Surrogate-model predictions for materials that may not exist (not calculations)

| Formula | Method | Remark | Electron Schottky barrier [eV] |
|---|---|---|---|
| Fm-3m Cu(100) on I-43d Bi4Ge3O12(100) | ML-r2SCAN+rVV10 with HSE06 band edges | this method failed a lab check | 1.9 |
| Fm-3m Cu(100) on P63/mmc WSe2(0001) | ML-r2SCAN+rVV10 with HSE06 band edges | this method failed a lab check | 0.5 |
| cubic TaN(100) contact to PtF4(110) | ML-r2SCAN+rVV10 with HSE06 band edges | this method failed a lab check | 1.3 |
| TaC(100) contact to B(01-12) | ML-r2SCAN+rVV10 with HSE06 band edges | this method failed a lab check | 1.4 |
| Ni2Si(001) contact to LaInO3(001) | ML-r2SCAN+rVV10 with HSE06 band edges | this method failed a lab check | 1.3 |
| RuAl(100) contact to trigonal Si3N4(10-10) | ML-r2SCAN+rVV10 with HSE06 band edges | this method failed a lab check | 4.0 |
| Im-3m Na(100) on C2/c LaNbO4(22-1) | ML-r2SCAN+rVV10 with HSE06 band edges | this method failed a lab check | 0.4 |
| Pd5B2(100) contact to BeO(10-10) | ML-r2SCAN+rVV10 with HSE06 band edges | this method failed a lab check | 5.2 |
| Zr5Si3(10-10) contact to CaPdF6(01-12) | ML-r2SCAN+rVV10 with HSE06 band edges | this method failed a lab check | 1.0 |
| YbIn(111) contact to LaP(100) | ML-r2SCAN+rVV10 with HSE06 band edges | this method failed a lab check | -0.5 |
| YSe(100) contact to MgF2(100), coincidence cell 2 | ML-r2SCAN+rVV10 with HSE06 band edges | this method failed a lab check | 1.4 |
| Zr(10-10) contact to Ba2NF(10-14) | ML-r2SCAN+rVV10 with HSE06 band edges | this method failed a lab check | 0.1 |
| Ti3O(0001) contact to Ho2O2Se(0001) | ML-r2SCAN+rVV10 with HSE06 band edges | this method failed a lab check; 4f levels left out | 0.6 |
| Co2Si(001) contact to HfS3(001) | ML-r2SCAN+rVV10 with HSE06 band edges | this method failed a lab check | 0.3 |
| C2/m TaSb2(001) on R-3m CuCrO2(01-12) | ML-r2SCAN+rVV10 with HSE06 band edges | this method failed a lab check | 1.3 |
| Pbcn W2C(010) on R-3m CdCl2(0001) | ML-r2SCAN+rVV10 with HSE06 band edges | this method failed a lab check | 0.4 |
| Ti3Al(0001) contact to Ca3AsN(100) | ML-r2SCAN+rVV10 with HSE06 band edges | this method failed a lab check | 0.8 |
| Ru(0001) contact to CsPbF3(110) | ML-r2SCAN+rVV10 with HSE06 band edges | this method failed a lab check | 1.6 |
| Au(100) contact to AlN(0001)A, coincidence cell 2 | ML-r2SCAN+rVV10 with HSE06 band edges | this method failed a lab check | 3.1 |
| Pnma SrRuO3(010) on I-42d CaGeN2(110) | ML-r2SCAN+rVV10 with HSE06 band edges | this method failed a lab check | 2.7 |
| Th(100) contact to Ba3P2O8(0001) | ML-r2SCAN+rVV10 with HSE06 band edges | this method failed a lab check | 2.0 |
| HfMo2(110) contact to CaF2(111) | ML-r2SCAN+rVV10 with HSE06 band edges | this method failed a lab check | 2.4 |
| VN(100) contact to BeS(110) | ML-r2SCAN+rVV10 with HSE06 band edges | this method failed a lab check | 1.4 |
| Pm-3m ScAl3(110) on I41/a BaMoO4(001) | ML-r2SCAN+rVV10 with HSE06 band edges | this method failed a lab check | 0.6 |